All results below come from a machine-learned surrogate that estimates what the named method would give; none is a calculation or measurement. Some random noise has been added.

This section concerns the 1NN complex of Fe at an interstitial site with the Fe interstitial in Si (Fd-3m), whose neutral-pair binding energy in ML-predicted HSE06 is about 1.5 eV.
[ML-predicted HSE06] The neutral-pair binding energy for the Ta_Ge substitutional defect as a nearest neighbour of the Mg_Ge substitutional defect in SiGe (F-43m) is 1.59 eV.
The short answer is that the ML-predicted r2SCAN work of separation (relaxed, with the impurity staying on whichever surface gives the lower energy) for the Sn(100)/CoSi2(111) (fluorite structure) interface after the addition of 8.2 atoms/nm² of F (remark: not checked against measurements) is 0.20 J/m2.
As for a pair of adjacent defects in CaF2 comprising N substituting for F and an extra Pd atom between lattice sites, the association energy (energy released on pairing, with all species neutral) with ML-predicted HSE06 comes out at 5.75 eV.
[ML-predicted HSE06] The pair binding energy for an extra Ti atom between lattice sites paired with the As monovacancy at nearest-neighbour distance in GaAs (remark: all defects neutral) is 2.43 eV.
The ML-predicted r2SCAN functional places the impurity-modified work of separation for NiAl(110) in contact with MnP-type NiSi(111) across an interface containing Ti at a coverage of 1/3 ML (remark: not checked against measurements) at 2.42 J/m².
Density functional theory with ML-predicted HSE06 puts the binding energy (cost of moving the two defects far apart, all species neutral) for substitutional Mg on the Si site directly beside a single Ba atom replacing Ge in SiGe at 1.85 eV.
Here the interfacial dopant segregation energy for B at an interstitial site at the junction of Cr (bcc) and SiGe(001) (remark: an idealized interface) is given by ML-predicted r2SCAN as -0.90 eV.
For a complex of the Na-on-C substitution and a substitutional Sn atom at nearest-neighbour separation in diamond (remark: all defects neutral), the ML-predicted HSE06 pairwise binding energy is 4.9 eV.
What does ML-predicted HSE06 give for the binding energy (separated minus paired, all defects neutral) of the centre in β-Si3N4 resulting from the capture of one Nb atom in an interstitial position by a vacancy on the N sublattice? 3.49 eV.
Applied to Co at an interstitial site trapped by a vacancy with one N on neighbouring lattice sites in germanium, ML-predicted HSE06 gives the attachment energy (one extra neutral interstitial joining a neutral cluster, positive if bound) as 3.4 eV.
